Estimates for ideal, clean interfaces

## Ru7B3(10-10) with a TaB(111) overlayer
estimated r²SCAN+rVV10 results
separation work: 5.3 J/m2

## AlGaAs2(100) [zincblende (110)] with a Mo(110) overlayer
estimated r²SCAN+rVV10 results
remark: this method failed a lab check: work of separation
separation work: 2.7 J/m2

## rhombohedral Ga2O3(0001) with a CaCd2As2(0001) overlayer
estimated r²SCAN+rVV10 results
separation work: 1.1 J/m2

## NaCl(100) with a Rb2O(111) overlayer
estimated r²SCAN+rVV10 results
separation work: 0.2 J/m2

## Ge2ON2(100) with a HoTl(110) overlayer
estimated r²SCAN+rVV10 results
remark: this method failed a lab check: work of separation
separation work: 3.3 J/m2

## MgTe(10-10) with a SrGeTeO6(11-22) overlayer
estimated r²SCAN+rVV10 results
separation work: 1 J/m2

## CuAlS2(101) with a MoB2(01-12) overlayer
estimated r²SCAN+rVV10 results
remark: this method failed a lab check: work of separation
separation work: 1.6 J/m2

## ThO2(110) with a Sr2In2O5(100) overlayer
estimated r²SCAN+rVV10 results
separation work: 2.1 J/m2

## Sr2Ta2O7(010) with a PtP2(110) overlayer
estimated r²SCAN+rVV10 results
separation work: 0.7 J/m2

## Pmn21 Cu2HgSiSe4(010) on Fm-3m SnTe(111)
estimated r²SCAN+rVV10 results
separation work: 0.3 J/m2

## La(001) deposited on LaPO4(010)
estimated r²SCAN+rVV10 results
remark: this method failed a lab check: a work of adhesion's change between two substrates
ideal work of separation (W_sep): 0.8 J/m2

## InPO4(001) with a Fe(110) overlayer
estimated r²SCAN+rVV10 results
remark: this method failed a lab check: work of separation
separation work: 1.6 J/m2

## P-3m1 PtTe2(0001) on P4/mbm Nb3B2(111)
estimated r²SCAN+rVV10 results
separation work: 2.1 J/m2

## VB(001) with a ZrTe3(001) overlayer
estimated r²SCAN+rVV10 results
separation work: 1.7 J/m2

## K(110) deposited on ZrO2-terminated BaZrO3(001)
estimated r²SCAN+rVV10 results
remark: this method failed a lab check: a work of adhesion's change between two substrates
ideal work of separation (W_sep): 0.6 J/m2

## Fd-3m ZnAl2S4(111) on Fm-3m HgF2(111)
estimated r²SCAN+rVV10 results
separation work: 1.5 J/m2

## I4/mmm Mn2Au(001) on P63/mmc Be(10-10)
estimated r²SCAN+rVV10 results
separation work: 3.5 J/m2

## Pt(001) deposited on KTaO3(110)
estimated r²SCAN+rVV10 results
remark: this method failed a lab check: a work of adhesion's change between two substrates
ideal work of separation (W_sep): 1.1 J/m2

## LaSeF(10-10) with a β-MoTe2(001) overlayer
estimated r²SCAN+rVV10 results
remark: this method failed a lab check: work of separation
separation work: 0.2 J/m2

## CoAl(110) deposited on C-terminated Ti3AlC(001)
estimated r²SCAN+rVV10 results
remark: this method has passed no lab check, and failed one on pairs that react
ideal work of separation (W_sep): 3.4 J/m2

## Ba3V2O8(01-12) with a ScAl3(110) overlayer
estimated r²SCAN+rVV10 results
remark: this method failed a lab check: work of separation
separation work: 1.3 J/m2

## CdSnAs2(110) with a Ru2Si(010) overlayer
estimated r²SCAN+rVV10 results
remark: this method failed a lab check: work of separation
separation work: 2.4 J/m2

## YScO3(001) with a Pt(100) overlayer
estimated r²SCAN+rVV10 results
remark: this method failed a lab check: work of separation
separation work: 2 J/m2

## Cmcm YGe(001) on P6/mmm HfB2(11-20)
estimated r²SCAN+rVV10 results
separation work: 2.8 J/m2